Machine-learning estimates, not calculations

| formula | symmetry | system | functional | remark | result |
|---|---|---|---|---|---|
| m-HfO₂ | - | iron-silicon pair (Fe_{Hf}–Si_{Hf}) | ML-estimated HSE | shallow levels aren't counted | trap depth Ec − Et (-3/-4) 0.23 eV |
| tetragonal rutile SnO₂ | - | phosphorus-chromium pair (P_{O}–Crᵢ) | ML-predicted HSE | shallow levels aren't counted | trap depth Ec − Et (+8/+6) 2.28 eV |
| zinc-blende GaAs | - | aluminum-rhenium pair (Al_{Ga}–Re_{Ga}) | ML-HSE | shallow levels aren't counted | trap depth Ec − Et (0/-1) 0.09 eV |
| diamond cubic Si | Fd-3m | vanadium (V, which isn't a vacancy) on Si's site next to interstitial Li | surrogate HSE | shallow levels aren't counted | donor ionization energy (+1/0) 0.63 eV |
| Cu₂O | Pn-3m | sodium-niobium pair (Na_{Cu}–Nb_{Cu}) | ML-predicted HSE | shallow levels aren't counted | donor ionization energy (+1/0) 0.37 eV |
| ZrHfO₄ | Pc | tellurium-vacancy pair (Te_{O}–V_{O}), chemically ordered alloy | ML-estimated HSE | shallow levels aren't counted | donor ionization energy (+1/0) 1.43 eV |
| 4H-SiC | P63mc | Cl on C's site next to La on C's site | ML-predicted HSE | shallow levels aren't counted | trap depth Ec − Et (+2/+1) 0.89 eV |
| monoclinic Ga₂O₃ | - | rhenium-silicon pair (Re_{Ga}–Si_{Ga}) | ML-predicted HSE | shallow levels aren't counted | trap depth Ec − Et (+2/+1) 0.91 eV |
| hexagonal La₂O₃ | P-3m1 | vacancy on the lanthanum sublattice adjacent to a vanadium interstitial defect | ML-HSE | shallow levels aren't counted | trap depth Ec − Et (0/-1) 1.69 eV |
| alpha-quartz SiO₂ | P3₂21 | calcium-hafnium pair (Ca_{Si}–Hf_{Si}) | surrogate HSE | shallow levels aren't counted | trap depth Ec − Et (+2/+1) 7.65 eV |
| cubic In₂O₃ | - | silicon-nitrogen pair (Si_{In}–Nᵢ) | surrogate HSE | shallow levels aren't counted | donor ionization energy (+1/0) 0.71 eV |
| rhombohedral AlLaO₃ | R-3c | germanium-indium pair (Ge_{Al}–In_{La}) | ML-predicted HSE | shallow levels aren't counted | trap depth Ec − Et (0/-1) 0.12 eV |